Neural-network predictions for materials that may not exist (not first-principles results).

Calculations on amorphous Zn53In23C20Zr4 oxide with ML-r2SCAN+rVV10 (remark: a learned potential made the glass) yield a density of 5.52 g/cm³.

With ML-r2SCAN+rVV10, we obtain for a (0 2 1) slab of barium strontium magnesium selenide BaSr₂MgSe₄ (space group Cmcm) a surface energy of 0.63 J/m2.

With ML-r2SCAN+rVV10 on a learned potential's paths, we obtain for migration of the Mn vacancy in mercury manganese selenide HgMn₇Se₈ (space group F-43m) (ion charge: 2, path: the easiest) a migration barrier of 0.75 eV.

Calculations on Y₂CClF (space group R3m) with ML-r2SCAN+rVV10 yield a hole mass of 3.8 m_e.